ML-r²SCAN+rVV10 predicts that triclinic C16H16ClNO2S (No. 2) has a shear modulus of 5.0 GPa.
ML-r²SCAN+rVV10 with HSE06 band edges gives a rhombohedral copper aluminum oxide (01-12)/tetragonal manganese dioxide (100) heterostructure a valence-band edge of CuAlO2 above that of MnO2 of 0.63 eV.
ML-r2SCAN predicts that monoclinic Ra2Hf3O8 (No. 12) has a static εr of 15.8.
ML-r²SCAN+rVV10 predicts that the vanadium disulfide/ML molybdenum diselenide contact has an ideal work of separation (unrelaxed) of 0.35 J m-2.
ML-r2SCAN gives magnetoplumbite-type strontium hexagallate an effective mass of a hole (m*h) of 2.70 mₑ.
ML-r2SCAN gives the (001) surface of GdICl2 (P21/m) an ionization energy of 7.24 eV.
ML-r²SCAN+rVV10 gives a stack of two V5P2Te4 monolayers (remark: this method failed a lab check) a separation energy per unit area of 0.366 J m-2.
ML-r2SCAN gives a rhombohedral GaTa3N6(0001) slab (No. 148) an ionization energy of 6.01 eV.
ML-r2SCAN gives monoclinic K2HfW3O12 (No. 5) a κL (avg., isotopically pure, 300 K, r2SCAN-BTE) of 1.42 W m⁻¹ K⁻¹.
ML-r2SCAN predicts that amorphous alumina covered by Tc3Os (remark: a learned potential made the glass) has a work of separation W_sep without relaxation of 2.10 J m-2.
ML-r²SCAN with HSE06 band edges predicts that NiP3 on Si(001) (remark: this method failed a lab check) has an electron Schottky barrier of 0.28 eV.
ML-r²SCAN+rVV10 gives triclinic Ra2LiCuGe3SbN5 (No. 1) (absolute temperature 300 K) an isotopically pure κph of 1.79 W m⁻¹ K⁻¹.
ML-r²SCAN+rVV10 gives a stack of two CrAgP2Se6 monolayers (remark: this method failed a lab check) a separation energy per unit area of 0.262 J m-2.
ML-r²SCAN+rVV10 predicts that In–Sb–S glass (14 at.% In, 4 at.% Sb and 82 at.% S) (remark: a learned potential made the glass) has a formation energy relative to the pure elements of -0.14 eV per atom.
ML-r²SCAN+rVV10 with HSE06 band edges gives an orthorhombic AlInN2 (110) [wurtzite (10-10)]/cubic strontium zirconate (100) heterostructure a valence-band edge of AlInN2 above that of SrZrO3 of 0.97 eV.
ML-r²SCAN+rVV10 gives monoclinic SnB3As (No. 9) an effective mass of a hole (m*h) of 0.38 mₑ.
ML-HSE06 + SOC gives In0.1875Ga0.8125As/In0.125Al0.1875Ga0.6875As on GaAs(001) (remark: this method failed a lab check) a valence-band edge of In0.1875Ga0.8125As above that of In0.125Al0.1875Ga0.6875As of 0.13 eV.
ML-r²SCAN+U predicts that rhombohedral Ni5V(NO4)6 (No. 146) has a B0 of 60 GPa.
ML-r2SCAN predicts that a-SiO2/a-HfO2 (oxide layer: 75% Ca + 25% Ra) (remark: a learned potential made the glass; this method failed a lab check; the HfO2 is largely crystalline) has a shift in threshold voltage of -0.991 V.
ML-HSE06 + SOC gives the interface of Al0.625Ga0.375As0.4375P0.5625 with InAlAs (In fraction 0.0625), strained to InAs (001) (remark: this method failed a lab check) a conduction-band edge of In0.0625Al0.9375As above that of Al0.625Ga0.375As0.4375P0.5625 of 0.22 eV.
ML-r2SCAN gives amorphous Sn71Ga21Zn8 oxide (remark: a learned potential made the glass) a static relative permittivity of 14.1.
ML-r2SCAN predicts that Ba10Zr4TiAlS21 (P1) has a shear modulus of 24.9 GPa.
an ML model of a dielectric-dependent hybrid + SOC gives the interface of PbHf0.25Ti0.75O3 with strontium hafnate, strained to PrScO3 (001) (remark: this method failed a lab check) a valence-band edge of PbHf0.25Ti0.75O3 above that of SrHfO3 of 1.44 eV.
ML-r2SCAN gives an orthorhombic BiHg2VO6(110) slab (No. 63) (from the bulk band edges) an ionization energy of 6.47 eV.
ML-r²SCAN+rVV10 gives SiLiLuOx glass (Si:Li:Lu = 70:25:5) (remark: a learned potential made the glass) a formation energy relative to the pure elements of -2.93 eV per atom.
ML-RPBE predicts that the (0001) surface of RhBeSn2 (P6/mmm) has a H adsorption energy (RPBE) of 0.09 eV.
ML-r2SCAN gives monoclinic MgBeS2 (No. 8) (absolute temperature 300 K) an isotopically pure κph of 21.7 W m⁻¹ K⁻¹.
ML-r2SCAN gives monoclinic caesium sulfamate (No. 14) a ΔHf of -1.26 eV per atom.
ML-r²SCAN+rVV10 gives trigonal KY2SbTe2 (No. 164) a B0 of 40.3 GPa.
ML-r2SCAN gives the germanium (001)/Zr2Ni interface an interface energy per unit area of -0.58 J m-2.
ML-r²SCAN+rVV10 gives amorphous Si63B16Al16Ba5 oxynitride with 44% N (remark: a learned potential made the glass) a formation energy relative to the pure elements of -2.06 eV per atom.
ML-r²SCAN+rVV10 predicts that triclinic ZnCd2Pb2Se4S (No. 2) (temperature: 300) has a κL (avg., isotopically pure, 300 K, r2SCAN-BTE) of 0.57 W m⁻¹ K⁻¹.